1. crystalline NbHfN₂ electrode on a-Al₂O₃: ML-DFT (r2SCAN) (remark: a learned potential made the glass) rigid work of separation 0.93 J/m²
2. LaY₃As₄O₁₆ (No. 148): ML-r²SCANh high-frequency relative permittivity 3.30
3. Na2PbS2 (P-3), (0001) surface: ML-r²SCAN+rVV10 ionization energy 3.87 eV
4. NbS₃ (No. 14), N-on-S substitution (N_S): ML-r²SCAN+rVV10 with HSE06 band edges (remark: further charges may be stable) (-/0) acceptor level above the valence band 0.92 eV